Estimated by a model fitted to DFT

[estimated r2SCAN+rVV10] P63/mmc Os(10-11) on R-3c Cr2O3(10-11) (remark: this method failed a lab check: work of separation): ideal work of separation (W_sep) = 2.5 J m-2
[estimated r2SCAN+rVV10] Cmcm NiB(010) on P63/mmc SrAgP(10-12) (remark: this method failed a lab check: work of separation): ideal work of separation (W_sep) = 1.72 J m-2
[estimated r2SCAN+rVV10] cubic CoGa (110)/tetragonal K2MgH4 (001) junction (remark: this method failed a lab check: work of separation): ideal work of separation (W_sep) = 0.53 J m-2
[estimated r2SCAN+rVV10] monoclinic TaAs2 (10-1)/hexagonal AuSn (10-11) junction: ideal work of separation (W_sep) = 1.22 J m-2
[estimated r2SCAN+rVV10] Im-3m Nb(111) on Pm-3m ScPt3(111): ideal work of separation (W_sep) = 3.95 J m-2
[estimated r2SCAN+rVV10] hexagonal NiSb (10-10)/cubic MgCu2 (100) junction: ideal work of separation (W_sep) = 2.13 J m-2
[estimated r2SCAN+rVV10] W (111) (Im-3m)/orthorhombic RuB2 (100) junction: ideal work of separation (W_sep) = 4.87 J m-2
[estimated r2SCAN+rVV10] trigonal Sm2O2S (0001)/orthorhombic DyCl3 (021) junction: ideal work of separation (W_sep) = 0.73 J m-2
[estimated r2SCAN+rVV10] orthorhombic SrGa2Te4 (110)/tetragonal YPO4 (100) junction: ideal work of separation (W_sep) = 0.6 J m-2
[estimated r2SCAN+rVV10] C2/m Pt3Si(110) on R-3m Y2C(0001): ideal work of separation (W_sep) = 3.93 J m-2
[estimated r2SCAN+rVV10] Fm-3m Pd(110) on Pm-3m BaNbO3(100): ideal work of separation (W_sep) = 2.63 J m-2
[estimated r2SCAN+rVV10] orthorhombic LaRh (001)/trigonal Ag2F (10-10) junction: ideal work of separation (W_sep) = 2.94 J m-2